Please note that all values here are machine-learned estimates of the indicated method's results, not actual calculations or measurements. Some random noise has been added.

Estimated r2SCAN relaxed separation energy per unit area for the Pt(111)/GeO2(110) (rutile structure) stack with B at a dose of 1.3e15 cm^-2 between the layers (remark: not checked against measurements): about 1.1 J/m2.
What does estimated HSE06 give for the sequential binding energy (energy with which the preformed neutral cluster holds one further neutral interstitial) of a vacant site bordered by one Be in substitutional positions in Ge with a single N interstitial attached? 3.5 eV.
The estimated r2SCAN result for the best-site segregation energy of an interface between amorphous Ho2Si2O7 and Si(001) containing the Be_Si substitutional defect (remark: an idealized interface; a learned potential made the glass) is -1.0 eV.
Estimated binding energy (drop in energy from two distant neutral defects to one neutral pair) for a pair of adjacent defects in germanium comprising F substituting for Ge and substitutional Ag on the Ge site (estimated HSE06): 1.5 eV.
The relaxed work of adhesion that estimated r2SCAN+rVV10 assigns to Sb(0001) on LaPO4(010) (monazite structure) with F at 3/4 monolayer coverage between them (remark: this method failed a lab check: a work of adhesion's change between two substrates) is 0.5 J/m2.
[estimated HSE06] The pair binding energy (energy of the isolated neutral defects minus that of the neutral pair) for Cl substituting for O and Te on the O sublattice side by side in α-Al2O3 is 0.2 eV.
In the case of Cu3Au(111) on VB(101) (CrB structure) with C at a coverage of 0.17 ML where the two meet (remark: this method has passed no lab check, and failed one on pairs that react), the relaxed work of separation from estimated r2SCAN+rVV10 is about 3.0 J/m².
For the Pd-on-Zr substitution and an extra Zr atom between lattice sites on neighbouring sites in HfZrO4 (remark: all defects neutral), the defect-defect binding energy at the estimated HSE06 level of theory is about 8.2 eV.
In the case of one Sc atom in place of a host Si atom in the first coordination shell of substitutional Sn in silicon, the pairing energy (isolated neutral defects minus neutral pair, positive if bound) from estimated HSE06 is 0.6 eV.
Checked the estimated HSE06 pair binding energy (neutral charge states, negative if unbound) for a complex of vanadium on the Si sublattice and Pt at an interstitial site at nearest-neighbour separation in SiGe, ordered as zinc blende (the real alloy is random) and got 2.0 eV.
Turning to the NiAl(110)/Co2Si-type Ni2Si(210) interface after the addition of 4.8e14 atoms/cm² of B (remark: not checked against measurements), the estimated r2SCAN relaxed work of separation (impurity left on the energetically preferred surface) amounts to 2.83 J/m2.
With estimated r2SCAN, the segregation energy per dopant atom for an interstitial S atom at the interface between RhSi (FeSi type) and Si(001) (remark: an idealized interface) is -1.7 eV.
Turning to Cu(111) in contact with tugarinovite-type MoO2(010) across an interface containing 2.5 atoms of Cr per square nanometre (remark: this method has passed no lab check, and failed one on pairs that react), the estimated r2SCAN+rVV10 relaxed film-substrate work of separation amounts to 1.29 J/m².
[estimated r2SCAN+rVV10] The relaxed film-substrate work of separation for the Pb(111)/Sr-ended cubic perovskite-type SrVO3(001) interface with 1.0e15 atoms/cm² of B (remark: this method has passed no lab check, and failed one on pairs that react) is 0.92 J/m².
This section concerns MgO(001) (rock salt structure) coated with Y(0001), with O at an areal density of 8.0 nm^-2 at the boundary (remark: not checked against measurements), whose separation energy per unit area (after relaxation, impurity kept on the side that minimizes the energy) in estimated r2SCAN is 0.73 J/m².
